Properties predicted by machine learning (not simulated directly).

When a tetragonal ZrSiSe(001)/orthorhombic SrNb$_{6}$O$_{16}$(010) stack is calculated with ML-r2SCAN+rVV10 with HSE06 band edges (remark: this method failed a lab check), the electron barrier is 0.46 eV.

When a LaRh$_{2}$/β-Ga$_{2}$O$_{3}$(010) stack is calculated with ML-r2SCAN with HSE06 band edges (remark: this method failed a lab check), the electron barrier is 0.38 eV.

We ran ML-r2SCAN meta-GGA on triclinic Zr$_{4}$HfSc$_{7}$Ca$_{4}$AsSe$_{23}$ in P1 and found that its electronic permittivity by r2SCAN is 7.91.

When monoclinic MoCr$_{2}$Zn$_{6}$O$_{12}$ in C2 is calculated with ML-r2SCAN+U, the bulk modulus is 156 GPa.

We ran an ML model of a dielectric-dependent hybrid with spin–orbit coupling on Pb$_{0.5}$Ca$_{0.5}$ZrO$_{3}$/LaScO$_{3}$, strained to PbSnO$_{3}$ (001) (remark: this method failed a lab check) and found that its electron barrier from the first layer into the second is 0.76 eV.

We ran ML-r2SCAN meta-GGA on monoclinic PbSr$_{2}$O$_{3}$ in Pm and found that its mean electron mass is 0.59 m_e.

When orthorhombic GaRh$_{2}$PdCa in Cmcm is calculated with ML-r2SCAN meta-GGA, the energy of formation is -0.54 eV/atom.

When the (0001) surface of Li8InIr3O12 in R-3 is calculated with ML-r2SCAN meta-GGA, the surface energy is 0.74 J/m2.